Machine-learning estimates, not calculations

estimated r2SCAN+rVV10 predicts that TaS2 (0001) with an YNi2 (110) overlayer has an interfacial work of separation of 2.63 J/m².

estimated r2SCAN+rVV10 gives YPo (100) with a FeAl3Si2 (001) overlayer an interfacial work of separation of 1.86 J/m².

estimated r2SCAN+rVV10 predicts that ScNiSb (110) with a CuAu (101) overlayer (remark: this method failed a lab check: work of separation) has an interfacial work of separation of 2.49 J/m².

estimated r2SCAN+rVV10 gives Er2O2Se (0001) with a SnO2 (100) overlayer an interfacial work of separation of 1.5 J/m².

estimated r2SCAN+rVV10 predicts that Sr2SnS4 (100) with a PdHg (110) overlayer (remark: this method failed a lab check: work of separation) has an interfacial work of separation of 0.56 J/m².

estimated r2SCAN+rVV10 predicts that K2Se (111) with a PrPt2 (111) overlayer (remark: this method failed a lab check: work of separation) has an interfacial work of separation of 1.11 J/m².

estimated r2SCAN+rVV10 gives V2B3 (111) with a Pm (0001) overlayer an interfacial work of separation of 3.3 J/m².

estimated r2SCAN+rVV10 gives rhombohedral Ga2O3 (10-11) with a Ge2ON2 (010) overlayer an interfacial work of separation of 2.32 J/m².

estimated r2SCAN+rVV10 gives Ca2Si (001) with a HgIn (01-12) overlayer (remark: this method failed a lab check: work of separation) an interfacial work of separation of 1.42 J/m².

estimated r2SCAN+rVV10 gives the ZrSi2 (001)–TiN (001) interface (remark: this method has passed no lab check, and failed one on pairs that react) an interfacial work of separation of 1.79 J/m².

estimated r2SCAN+rVV10 predicts that Ba2HfS4 (110) with a CuGaSe2 (101) overlayer has an interfacial work of separation of 0.65 J/m².

estimated r2SCAN+rVV10 gives R-3m CuRhO2(01-12) on F-43m AlSb(100) an interfacial work of separation of 1.73 J/m².

estimated r2SCAN+rVV10 gives Pd4S (001) with a Ti2AlC (0001) overlayer an interfacial work of separation of 5.21 J/m².

estimated r2SCAN+rVV10 predicts that Im-3m Ta(110) on Fd-3m LaRu2(110) has an interfacial work of separation of 4.5 J/m².

estimated r2SCAN+rVV10 predicts that UO3 (110) with a LiPd (0001) overlayer (remark: this method failed a lab check: work of separation) has an interfacial work of separation of 2.65 J/m².

estimated r2SCAN+rVV10 predicts that Fm-3m HfC(100) on Fm-3m Co(100) has an interfacial work of separation of 3.01 J/m².

estimated r2SCAN+rVV10 gives Al(001) on LiGaO2(010) (β-NaFeO2 structure) (remark: this method failed a lab check: a work of adhesion's change between two substrates) an interfacial work of separation of 1.74 J/m².

estimated r2SCAN+rVV10 predicts that ZrS3 (001) with a Zr2Se (100) overlayer (remark: this method failed a lab check: work of separation) has an interfacial work of separation of 1.12 J/m².

estimated r2SCAN+rVV10 predicts that P4132 Mo3Al2C(100) on P-4m2 HgCdTe2(001) [zincblende (100)] (remark: this method failed a lab check: work of separation) has an interfacial work of separation of 1.75 J/m².

estimated r2SCAN+rVV10 predicts that I41/amd YSi2(001) on P3121 IrGe4(10-10) has an interfacial work of separation of 1.95 J/m².

estimated r2SCAN+rVV10 predicts that trigonal SiO2 (10-10) with a ZnF2 (100) overlayer has an interfacial work of separation of 2.61 J/m².

estimated r2SCAN+rVV10 gives HgPo (100) with a TiRe (110) overlayer an interfacial work of separation of 2.73 J/m².

estimated r2SCAN+rVV10 gives V6Si5 (110) with a BaPd (010) overlayer an interfacial work of separation of 1.98 J/m².

estimated r2SCAN+rVV10 gives Ag2O3 (010) with a MgIn2S4 (100) overlayer an interfacial work of separation of 2.15 J/m².

estimated r2SCAN+rVV10 gives cubic GaN (110) with a Mo (110) overlayer (remark: this method failed a lab check: work of separation) an interfacial work of separation of 3.39 J/m².

estimated r2SCAN+rVV10 predicts that Zn (0001) with a PdCu3 (100) overlayer has an interfacial work of separation of 2.76 J/m².

estimated r2SCAN+rVV10 gives ErSb (100) with a MgB2 (10-11) overlayer an interfacial work of separation of 1.36 J/m².

estimated r2SCAN+rVV10 predicts that Pm-3m Pd3Sn(110) on Fd-3m Ge(110) (remark: this method failed a lab check: work of separation) has an interfacial work of separation of 2.67 J/m².

estimated r2SCAN+rVV10 gives Ta2C (01-11) with a TiIr3 (111) overlayer an interfacial work of separation of 4.71 J/m².

estimated r2SCAN+rVV10 predicts that Pm-3m BaZrO3(110) on Pca21 HfO2(110) has an interfacial work of separation of 1.99 J/m².

estimated r2SCAN+rVV10 predicts that monoclinic MoO2 (100) with a Nb2AlC (0001) overlayer has an interfacial work of separation of 3.29 J/m².

estimated r2SCAN+rVV10 predicts that cubic C (111) with a SrMg2Sb2 (0001) overlayer has an interfacial work of separation of 2.13 J/m².